{"formula": "Ba0.5Pb0.5HfO3/Sr0.5Pb0.5HfO3, strained to KTaO3 (001)", "xc": "an ML model of a dielectric-dependent hybrid + spin-orbit coupling", "remark": "this method failed a lab check", "electron barrier from the first layer into the second [eV]": 0.2}
{"formula": "non-crystalline SiAlTaOx (Si:Al:Ta = 73:18:9)", "xc": "ML-r2SCAN meta-GGA", "remark": "a learned potential made the glass", "static dielectric constant": 4.8}
{"formula": "CrIrSnO6", "sg": "P42nm", "xc": "ML-r2SCAN+U", "remark": "without LO-TO splitting", "highest zone-center phonon frequency [cm-1]": 762}
{"formula": "HfCO4", "sg": "P21", "xc": "ML-r2SCAN+rVV10", "hole mass [m_e]": 3}
{"formula": "HfTiH8C9O5", "sg": "C2/c", "xc": "ML-r2SCAN meta-GGA", "electronic permittivity by r2SCAN": 3.3}
{"formula": "Cs3PdH5 (001)", "sg": "C2/m", "xc": "an ML model of the study of adsorption in HSE06 (starting from r2SCAN's structures)", "adsorption energy of OH by HSE06 [eV]": 0.8}
{"formula": "Sr2HfSe4 (113)", "sg": "P42/ncm", "xc": "an ML model of the study of adsorption in HSE06 (starting from r2SCAN's structures)", "adsorption energy of O by HSE06 [eV]": 0.8}
{"formula": "HfSi2 on GaSb(001)", "xc": "ML-r2SCAN meta-GGA", "interface energy [J/m²]": 0.6}
{"formula": "Co2Sn5Te8Ir2Rh4", "sg": "Cm", "xc": "ML-r2SCAN meta-GGA", "plasma frequency [eV]": 1.6}
{"formula": "Sc2CI2 (11-20)", "sg": "P-3m1", "xc": "ML-r2SCAN+rVV10", "ionization energy [eV]": 4.7}
{"formula": "Mg3BIn (111)", "sg": "Cmcm", "xc": "ML-DFT (PBEsol)", "surface energy [J/m2]": 0.8}
{"formula": "non-crystalline Hf-Zr-O-N (cation ratio Hf:Zr = 60:40, N/(N+O) = 0.5)", "xc": "ML-r2SCAN meta-GGA", "remark": "a learned potential made the glass", "static dielectric constant": 27}
{"formula": "CaAl2O4", "sg": "P6322", "xc": "ML-r2SCAN meta-GGA", "remark": "without LO-TO splitting", "highest zone-center phonon frequency [cm-1]": 936}
{"formula": "CeTa3AlCd4N7", "sg": "Cm", "xc": "ML-r2SCAN meta-GGA", "bulk modulus [GPa]": 136}
{"formula": "Ho4PbSe3", "sg": "I4/mmm", "xc": "ML-r2SCAN meta-GGA", "shear modulus [GPa]": 44}
{"formula": "Cs5CoO4 (010)", "sg": "Cmc21", "xc": "ML-r2SCAN+rVV10", "ionization energy [eV]": 1.7}